| Formula | Space group | Theory | Result |
|---|---|---|---|
| Al₃C₂N | I4/mmm, #139 | ML-r2SCAN meta-GGA | volume-specific absorption cross-section σ_abs/V of a small sphere in H₂O (700–1350 nm) 8.34 μm²/μm³ |
| Mg₇Al | Fm-3m, #225 | ML-r2SCAN meta-GGA | ε_2^inter(1.5 eV) 24.9 |
| Y6Al11Ag3Te12P6Se6 | P1 | ML-r2SCAN+rVV10 | vibrational Helmholtz energy A_vib at 600 K -165 meV/atom |
| Sr₂CoC₄ | P-1, #2 | ML-r2SCAN meta-GGA | vibrational Helmholtz energy A_vib at 100 K 77.5 meV/atom |
| RbMg(PO4)2 | C2/m | ML-r2SCAN+U | bulk-to-shear modulus ratio 1.69 |
| Rb2MgTlSb2 | P63/mmc | ML-r2SCAN+rVV10 | ε_2^inter(1 eV) 3.05 |
| Tb2OSe2 | P21/c | ML-r2SCAN meta-GGA | vibrational Helmholtz energy A_vib at 600 K -155 meV/atom |
| Ba3Ni2Au2 | C2/m | ML-r2SCAN meta-GGA | ε_2^inter(0.5 eV) 44.4 |